Estimated by a model fitted to DFT

- hexagonal TaS2(0001) deposited on tetragonal Ta4N5(100): estimated r2SCAN+rVV10 work of separation W_sep 1.6 J m-2
- CoAl(110) on Mo2N(101) (anti-anatase structure): estimated r2SCAN+rVV10 (remark: this method has passed no lab check, and failed one on pairs that react) work of separation W_sep 3.5 J m-2